Li on Mg's site in MgSiN2 [Pna21] was studied in ML-hybrid DFT (HSE06) (remark: further charges may be stable), where its transition level above valence band (0/-1) equals 0.71 eV. Within ML-DFT (r2SCAN), In3Zr on amorphous Al2O3 (remark: a learned potential made the glass; this method failed a lab check) is found to have an effective work function of 4.02 eV. Tb3CoO6 [Cmc21] was studied in ML-DFT (r2SCAN) (remark: 4f levels left out), where its predicted band gap equals 1.06 eV. Al2O3–La2O3–B2O3 glass (49 mol% Al2O3, 35 mol% La2O3, 16 mol% B2O3) was studied in ML-r²SCAN with HSE06's shift (remark: a learned potential made the glass; this method failed a lab check), where its predicted Tauc gap equals 6.03 eV. monolayer MoTe2 on In(001) was studied in ML-r²SCAN+rVV10 with HSE06 band edges (remark: this method failed a lab check), where its electron barrier equals 0.46 eV. Within ML-r²SCAN+rVV10, Sr2Y(CO3)2(OH) [P-1, triclinic] is found to have a mean electron mass of 2.33 electron masses. Within ML-DFT (r2SCAN), a crystalline Ca3YCu4/Al2O3 stack (remark: a learned potential made the glass) is found to have a unrelaxed work of separation of 2.82 J/m². Within ML-r²SCAN+rVV10, CrNa2Sb5Te10 [Fd-3m, cubic] is found to have an energy of formation of -0.29 eV per atom. Within ML-DFT (r2SCAN), the (010) surface of CaScIn2 [Cmcm] is found to have a work function of 2.80 eV. Ta2CaRb2O7 [I4/mmm, tetragonal] was studied in ML-DFT (r2SCAN), where its predicted band gap equals 2.61 eV. amorphous Ni72Ti28 oxide was studied in ML-r²SCAN+rVV10 (remark: a learned potential made the glass), where its formation energy equals -2.18 eV/atom. Co4Pd3Hf2 [C2/m, monoclinic] was studied in ML-DFT (r2SCAN), where its energy of formation equals -0.34 eV per atom. Within ML-DFT (r2SCAN), OsO2 deposited on ZnO(10-10) is found to have an interface energy of 0.88 J/m². Within ML-r²SCAN+rVV10 with HSE06 band edges, the Ti2CCl2/MoSSe monolayer (Se side down) junction (remark: this method failed a lab check) is found to have an electron barrier of 1.10 eV. Within ML-DFT (r2SCAN), Sn28Hf4SeN24O7 [P3m1, trigonal] is found to have a mean linear thermal expansion at 300 K of 5.3 ppm/K. Fm-3m PbSe(111) on I-4 Cu2ZnSnS4(001), fit 2 was studied in ML-r²SCAN+rVV10 with HSE06 band edges, where its valence offset (film less substrate) equals 0.54 eV.